ML-r2SCAN+rVV10 predicts that the (10-1) AgBi2O3F surface (space group No. 11) has a surface energy of 0.49 J/m².

ML-DFT (r2SCAN) gives the rhodium bismuth oxide RhBiO2 (space group No. 12) a predicted band gap of 0.00 eV.

ML-r2SCAN+rVV10 predicts that Y2ZnAs2Se (space group No. 186) has a bulk modulus of 74 GPa.

ML-DFT (r2SCAN) gives Mg2Zr5Ga5Ni3Pd5 (space group No. 156) a plasma frequency of 2.41 eV.